Surrogate-model predictions

dicobalt boride (211) (I4/mcm) on a VNi3(001) (I4/mmm) substrate
functional: surrogate r²SCAN+rVV10
W_sep: 5.5 J/m2

SrPd2(111) (Fd-3m) on a PrCd(110) (Pm-3m) substrate
functional: surrogate r²SCAN+rVV10
W_sep: 1.85 J/m2

zinc sulfide (110) (F-43m) on a NdRhO3(100) (Pnma) substrate
functional: surrogate r²SCAN+rVV10
W_sep: 1.4 J/m2

TmIn3(110) (Pm-3m) on an iron rhodium (110) (Pm-3m) substrate
functional: surrogate r²SCAN+rVV10
W_sep: 2.6 J/m2

Ti9Se2(010) (Pbam) on a silica(001) (P4_12_12) substrate
functional: surrogate r²SCAN+rVV10
remark: this method failed a lab check: work of separation
W_sep: 2.13 J/m2

aluminum niobate (001) (C2/m) on a MgO2H2(0001) (P-3m1) substrate
functional: surrogate r²SCAN+rVV10
W_sep: 0.52 J/m2

titanium nitride (001) on strontium fluoride (111) (fluorite type)
functional: surrogate r²SCAN+rVV10
remark: this method failed a lab check: a work of adhesion's change between two substrates
W_sep: 0.53 J/m2

titanium disilicide (001) (Fddd) on a gold(I) bromide (001) (P4_2/ncm) substrate
functional: surrogate r²SCAN+rVV10
remark: this method failed a lab check: work of separation
W_sep: 0.68 J/m2

TiAl(101) on NiGe(210) (MnP structure)
functional: surrogate r²SCAN+rVV10
remark: this method has passed no lab check, and failed one on pairs that react
W_sep: 2.81 J/m2

FeAl6(100) (Cmcm) on a rhenium(10-11) (P6_3/mmc) substrate
functional: surrogate r²SCAN+rVV10
W_sep: 4.6 J/m2

F-43m TiNiSn(110) on Ama2 Sr2SnS4(100)
functional: surrogate r²SCAN+rVV10
W_sep: 1.6 J/m2

P21/m MoTe2(001) on Fm-3m YH2(111)
functional: surrogate r²SCAN+rVV10
W_sep: 1.31 J/m2

MgB9N(0001) (R-3m) on a chromia(01-12) (R-3c) substrate
functional: surrogate r²SCAN+rVV10
W_sep: 2.19 J/m2

thorium monoselenide (100) (Fm-3m) on an arsenic triselenide (010) (P2_1/c) substrate
functional: surrogate r²SCAN+rVV10
remark: this method failed a lab check: work of separation
W_sep: 1.66 J/m2

Fm-3m ZrN(100) on P6/mmm MgB2(10-10)
functional: surrogate r²SCAN+rVV10
W_sep: 2.97 J/m2

diplatinum silicide (101) (I4/mmm) on a tellurium trioxide (01-12) (R-3c) substrate
functional: surrogate r²SCAN+rVV10
remark: this method failed a lab check: work of separation
W_sep: 2.34 J/m2

Pb(001) on Li3PO4(110) (lithiophosphate structure)
functional: surrogate r²SCAN+rVV10
remark: this method failed a lab check: a work of adhesion's change between two substrates
W_sep: 0.29 J/m2

nickel(110) (Fm-3m) on a barium stannate (110) (Pm-3m) substrate
functional: surrogate r²SCAN+rVV10
remark: this method failed a lab check: work of separation
W_sep: 2.18 J/m2

nickel monosilicide (111) (Pnma) on an yttrium antimonide (100) (Fm-3m) substrate
functional: surrogate r²SCAN+rVV10
W_sep: 2.01 J/m2

P63/mmc AlTi4N3(0001) on Pmc21 AlGaN2(010) [wurtzite (10-10)]
functional: surrogate r²SCAN+rVV10
remark: this method failed a lab check: work of separation
W_sep: 3.36 J/m2

tungsten mononitride (10-10) (P-6m2) on a Ga4GeO8(001) (C2/m) substrate
functional: surrogate r²SCAN+rVV10
remark: this method failed a lab check: work of separation
W_sep: 0.95 J/m2

bismuth niobate (010) (Pnna) on a cadmium sulfide (110) (F-43m) substrate
functional: surrogate r²SCAN+rVV10
W_sep: 0.5 J/m2

indium phosphide (100) (F-43m) on a zinc phosphide (001) (P4_2/nmc) substrate
functional: surrogate r²SCAN+rVV10
W_sep: 1.17 J/m2

YRh2(111) (Fd-3m) on a holmium(0001) (P6_3/mmc) substrate
functional: surrogate r²SCAN+rVV10
W_sep: 3.49 J/m2

ScPt3(110) (Pm-3m) on a gadolinium scandate (001) (Pnma) substrate
functional: surrogate r²SCAN+rVV10
remark: this method failed a lab check: work of separation
W_sep: 2.34 J/m2

V3B4(001) (Immm) on a molybdenum phosphide (0001) (P-6m2) substrate
functional: surrogate r²SCAN+rVV10
W_sep: 5.38 J/m2

molybdenum(110) on Ti-ended pentatitanium trisilicide (0001) (Mn5Si3 type)
functional: surrogate r²SCAN+rVV10
remark: this method has passed no lab check, and failed one on pairs that react
W_sep: 3.76 J/m2

calcium bromide (010) (Pnnm) on a lead chloride (100) (Pnma) substrate
functional: surrogate r²SCAN+rVV10
W_sep: 0.3 J/m2

Zr(0001) on TiC(110) (rock salt structure)
functional: surrogate r²SCAN+rVV10
remark: this method has passed no lab check, and failed one on pairs that react
W_sep: 4.97 J/m2

aluminum(111) on magnesium aluminate (001) (spinel type)
functional: surrogate r²SCAN+rVV10
remark: this method failed a lab check: a work of adhesion's change between two substrates
W_sep: 0.48 J/m2

molybdenum monoboride (001) (I4_1/amd) on a NaErS2(10-14) (R-3m) substrate
functional: surrogate r²SCAN+rVV10
remark: this method failed a lab check: work of separation
W_sep: 1 J/m2

Pm-3m KZnF3(100) on I4/m Ba2CaWO6(110)
functional: surrogate r²SCAN+rVV10
W_sep: 2.33 J/m2